# A fitted model's guesses for known or invented materials (not simulated directly)

When the (110) facet of PbCr3O (space group Pm-3m) is calculated with ML-r²SCAN, the specific surface energy is 0.98 J/m2.
We ran ML-r²SCAN+rVV10 on a Fm-3m LiI(100)/Fm-3m BaS(100) junction, fit 2 (remark: this method failed a lab check) and found that its W_sep is 0.43 J/m2.
We ran ML-r²SCAN+rVV10 with HSE06 band edges on tantalum incorporated on the indium sublattice in SnIn2Te (space group I-42d) (remark: further charges may be stable) and found that its (0/-) CTL above the VBM is 0.62 eV.
We ran ML-r²SCAN+rVV10 on a R3m BaTiO3(11-20)/R-3 Ba2BiSbO6(11-20) junction (remark: this method failed a lab check) and found that its W_sep is 2.02 J/m2.
We ran ML-r²SCAN+rVV10 on GaTaMn2 (space group Fm-3m) and found that its predicted VBM–CBM gap is 0.00 eV.
We ran ML-r²SCAN on the (110) surface of Mg2GaAsN4 (space group Pmn21) and found that its specific surface energy is 1.42 J/m2.
We ran ML-r²SCAN+rVV10 on Bi5BaS6 (space group C2/m) and found that its predicted VBM–CBM gap is 0.00 eV.
When the Al0.3125Ga0.6875As0.625P0.375/Si0.5625Ge0.3125Sn0.125 heterojunction grown on AlP0.8125Sb0.1875(110) is calculated with ML-HSE06 + SOC (remark: this method failed a lab check), the valence band offset ΔEv (positive if lower in Si0.5625Ge0.3125Sn0.125) is -0.73 eV.
When V15Rb6H12O22 (space group I-43m) is calculated with ML-r²SCAN, the G-modulus is 41.9 GPa.
We ran ML-r²SCAN+rVV10 on amorphous GeAsPS (atomic ratio Ge:As:P:S = 18:8:42:32) (remark: a learned potential made the glass) and found that its formation energy relative to the pure elements is -0.06 eV per atom.
We ran ML-r²SCAN+rVV10 with HSE06 band edges on P-31m InSiTe3(0001) contacted by Fm-3m Ag(111) (remark: this method failed a lab check) and found that its electron Schottky barrier is -0.02 eV.
We ran ML-r²SCAN on amorphous Ge26.1Ti9.2O53.1N11.7 (remark: a learned potential made the glass) and found that its energy of formation (E_form) is -2.02 eV per atom.
We ran ML-r²SCAN on ZrSc (space group R-3m) and found that its bulk elastic modulus is 70 GPa.
When Tl2LaCa3K3Cl18 (space group Cm) is calculated with ML-HSE06, the predicted VBM–CBM gap is 3.38 eV.
When I4_1/amd ZrSiO4(110) on top of R3m InGaZnO4(11-20) is calculated with ML-r²SCAN+rVV10 with HSE06 band edges, the valence band offset ΔEv (positive if lower in InGaZnO4) is -1.22 eV.
When Fd-3m Si(100) on R-3m RbLuO2(0001) is calculated with ML-r²SCAN+rVV10 (remark: this method failed a lab check), the W_sep is 0.46 J/m2.